Estimates, from a fitted model

# ML-estimated bulk modulus [gigapascals]
CeAl₄Li 70
Sn₂TeSe 38.6
In₀.₅₃₉Nb₃Cr₃.₈Fe₀.₂ 192
Mn₀.₉₈Zn₀.₀₀₈Co₀.₀₀₂Ca₀.₀₁CO₃ 112
LaTeF 71
Rb2(N3)I 16.7
BaTb₂Si₃O₁₀ 101
Eu21Al4Pb18 36.4
Zn₀.₇₁In₂.₂₉O₄ 176
SmGaO₃ 185
Si₇Co₃ 176
TaNbW₀.₀₅Cr₁.₉₅O₈ 181
Sb₀.₀₂₄Al₀.₇₇₆Co₆.₃₂Se₀.₈₈ 152
GeClO 16.2
InO 93
CaAl 40.4
In₀.₁₂Al₀.₆₈Co₆.₃₂W₀.₈₈ (Pm-3m) 205
La₄ScBr₃O₆ 68
As₆GaIn₅ 61
PbCu(SiO3)2 (C2/c) 75
Sr2BaCu2(BiO4)2 74
In₂O₂.₈₂Cl₀.₁₈ (Ia-3) 165
YSb₂ 60
BaAl2S2F4 62